# A fitted model's guesses for known or invented materials

Calculations on C10H12CdN4O4 (P-1) with ML-r2SCAN+rVV10 yield an estimated band gap of 3.84 eV.
Calculations on Zn₂B₇Pd₃Rh₁₁ (P4mm) with ML-r2SCAN meta-GGA yield a formation enthalpy of -0.39 eV per atom.
With ML-HSE06 hybrid DFT, we obtain for amorphous titanium germanium oxynitride (Ge/(Ti+Ge) = 0.3, N/(N+O) = 0.24) (remark: a learned potential made the glass) an estimated E_gap (incl. tail states) of 3.06 eV.
With ML-r2SCAN meta-GGA, we obtain for the (112) surface of TeF4 (P212121) (from the bulk band edges) an IP of 8.40 eV.
Calculations on amorphous aluminum silicon hafnium zirconium oxynitride (Si/(Al+Si+Hf+Zr) = 0.28, Hf/(Al+Si+Hf+Zr) = 0.2, Zr/(Al+Si+Hf+Zr) = 0.19, N/(N+O) = 0.49) with ML-r2SCAN with HSE06's shift (remark: a learned potential made the glass; this method failed a lab check) yield an estimated Tauc optical gap of 3.70 eV.
Calculations on AgZn₂GaTe₂S₂ (Cm) with ML-r2SCAN+rVV10 yield a B0 of 59 GPa.
Calculations on amorphous Ga₀.₂₇Ge₀.₃₉Sb₀.₃₄ with ML-r2SCAN+rVV10 (remark: a learned potential made the glass) yield a formation energy per atom (E_form) of 0.10 eV per atom.
With ML-r2SCAN meta-GGA, we obtain for Sc₄BaGa₅ (P4/mmm) an estimated band gap of 0.00 eV.
Calculations on AgCaMn₂(HPO₄)₂(PO₄) (C2/c) with ML-r2SCAN+U and HSE06 yield a static dielectric constant κ of 9.4.
With ML-HSE06 hybrid DFT, we obtain for amorphous Al₀.₃₂Si₀.₂₈La₀.₂₄Ti₀.₁₆O₁.₇₂ (remark: a learned potential made the glass) an estimated E_gap (incl. tail states) of 4.85 eV.
With ML-r2SCAN meta-GGA, we obtain for the Sc₅Co₂Te(001) surface (I4/mcm) a work function φ of 3.68 eV.
Calculations on amorphous Hf₀.₉₄La₀.₀₆O₁.₉₇ with ML-r2SCAN+rVV10 (remark: a learned potential made the glass) yield an E-modulus of 145 GPa.
With ML-r2SCAN meta-GGA, we obtain for the Nb₃Mo/a-Al₂O₃ interface (remark: a learned potential made the glass; this method failed a lab check) an effective work function of 3.89 eV.
Calculations on tetragonal molybdenum dioxide (100) on top of rhombohedral yttrium oxyfluoride (0001) with ML-r2SCAN+rVV10 with HSE06 band edges (remark: this method failed a lab check) yield a barrier height ΦBn of 4.02 eV.
Calculations on monolayer Sb2Te3 on Ti3C2Cl2 with ML-r2SCAN+rVV10 with HSE06 band edges (remark: this method failed a lab check) yield a barrier height ΦBn of 0.16 eV.
With ML-r2SCAN meta-GGA, we obtain for Mn24Fe5 (I-43m) an estimated band gap of 0.00 eV.
Calculations on NaTaNb₂N₄ (Pmma) with ML-r2SCAN meta-GGA yield a ħω_p of 1.87 eV.
Calculations on gallium telluride monolayer supported on niobium nitride (100) with ML-r2SCAN+rVV10 with HSE06 band edges (remark: this method failed a lab check) yield a barrier height ΦBn of 0.28 eV.
Calculations on Ga₄TiO₈ (C2/m) with ML-r2SCAN meta-GGA (remark: without LO-TO splitting) yield a highest-frequency Γ mode without LO–TO splitting of 800 cm-1.
Calculations on amorphous Hf₀.₆₄Ti₀.₂₂Ta₀.₁₄O₂.₀₇ with ML-r2SCAN+rVV10 (remark: a learned potential made the glass) yield a formation energy per atom (E_form) of -3.54 eV per atom.
With ML-r2SCAN meta-GGA, we obtain for Na₂YInSe₄ (P2/c) a formation enthalpy of -1.48 eV per atom.
With ML-HSE06 hybrid DFT, we obtain for Tl₂Ni₇Ge₄O₁₈ (C2/c) a high-frequency dielectric constant ε∞ of 4.30.
With ML-HSE06 hybrid DFT, we obtain for MgZnAsBr (Pmma) an estimated band gap of 2.29 eV.
With ML-HSE06 hybrid DFT, we obtain for a Cl-on-O substitution in SI₂O₆ (iodosyl sulfate) (C2/c) (remark: further charges may be stable) a (0/-1) acceptor level above the valence band of 1.97 eV.